Estimates from a network trained on simulations for possibly hypothetical materials

According to ML-r²SCAN+rVV10, a-P2O5-SiO2-ZrO2-B2O3 (molar ratio 28.2:40.3:25.5:6) (remark: a learned potential made the glass) has a Young's modulus of elasticity of 60 GPa.

At the ML-r²SCAN+rVV10 level, amorphous Zr54Si46 oxide (remark: a learned potential made the glass) shows a Young's modulus of elasticity of 94 GPa.

According to ML-r²SCAN+rVV10, a-Se66Ge19Sb15 (remark: a learned potential made the glass) has a Young's modulus of elasticity of 15.9 GPa.

According to ML-r²SCAN+rVV10, a-ZrO2-Bi2O3-GeO2 (molar ratio 80.5:14.9:4.6) (remark: a learned potential made the glass) has a Young's modulus of elasticity of 103 GPa.

According to ML-r²SCAN+rVV10, a-Ga37Te35Si28 (remark: a learned potential made the glass) has a Young's modulus of elasticity of 51.1 GPa.

According to ML-r²SCAN+rVV10, a-Sb53Se28Ge19 (remark: a learned potential made the glass) has a Young's modulus of elasticity of 30.8 GPa.

At the ML-r²SCAN+rVV10 level, amorphous Sn46Ga28In16Al10 oxide (remark: a learned potential made the glass) shows a Young's modulus of elasticity of 128 GPa.

At the ML-r²SCAN+rVV10 level, a-C66N21B13 (1.874 g/cc) (remark: a learned potential made the glass) shows a Young's modulus of elasticity of 172 GPa.

At the ML-r²SCAN+rVV10 level, a-ZrO2-TiO2-BaO (molar ratio 61:33:6) (remark: a learned potential made the glass) shows a Young's modulus of elasticity of 124 GPa.

At the ML-r²SCAN+rVV10 level, amorphous Ta31Ge28Zr25Hf16 oxide (remark: a learned potential made the glass) shows a Young's modulus of elasticity of 97 GPa.

At the ML-r²SCAN+rVV10 level, a-Ga51Te37As12 (remark: a learned potential made the glass) shows a Young's modulus of elasticity of 45.1 GPa.

At the ML-DFT (r2SCAN) level, amorphous Fe81B10Nb9 alloy (remark: a learned potential made the glass; the modulus is about 15% above a fully relaxed glass's) shows a Young's modulus of elasticity of 150 GPa.

According to ML-r²SCAN+rVV10, amorphous Sn41In33Ga18Zn8 oxide (remark: a learned potential made the glass) has a Young's modulus of elasticity of 118 GPa.

At the ML-r²SCAN+rVV10 level, a-Si0.63Y0.37O1.32N0.33 (remark: a learned potential made the glass) shows a Young's modulus of elasticity of 106 GPa.

According to ML-r²SCAN+rVV10, a-Si48Nb25N17B10 (2.530 g/cc) (remark: a learned potential made the glass) has a Young's modulus of elasticity of 170 GPa.

According to ML-r²SCAN+rVV10, a-ZrO2-SiO2-TiO2-HfO2 (26 mol% SiO2, 18 mol% TiO2 and 8 mol% HfO2, balance ZrO2) (remark: a learned potential made the glass) has a Young's modulus of elasticity of 112 GPa.

According to ML-r²SCAN+rVV10, a-SiO2-Al2O3-CaO-GeO2 (molar ratio 74.9:7:10.7:7.5) (remark: a learned potential made the glass) has a Young's modulus of elasticity of 67 GPa.

At the ML-r²SCAN+rVV10 level, amorphous Zn51Ge31Hf18 oxide (remark: a learned potential made the glass) shows a Young's modulus of elasticity of 95 GPa.

According to ML-r²SCAN+rVV10, amorphous La35As24B23Hf18 oxide (remark: a learned potential made the glass) has a Young's modulus of elasticity of 75 GPa.

At the ML-r²SCAN+rVV10 level, amorphous Al70Mg18Hf12 oxide (remark: a learned potential made the glass) shows a Young's modulus of elasticity of 149 GPa.

At the ML-r²SCAN+rVV10 level, amorphous B33Si46N21 at 2.343 g/cm³ (remark: a learned potential made the glass) shows a Young's modulus of elasticity of 148 GPa.

According to ML-r²SCAN+rVV10, a-SiO2-La2O3-TiO2 (molar ratio 66.7:19:14.3) (remark: a learned potential made the glass) has a Young's modulus of elasticity of 75 GPa.

At the ML-DFT (r2SCAN) level, amorphous Ni56B34W10 alloy (remark: a learned potential made the glass; the modulus is about 15% above a fully relaxed glass's) shows a Young's modulus of elasticity of 181 GPa.

According to ML-r²SCAN+rVV10, a-B2O3-Al2O3-P2O5 (molar ratio 39:36:25) (remark: a learned potential made the glass) has a Young's modulus of elasticity of 57 GPa.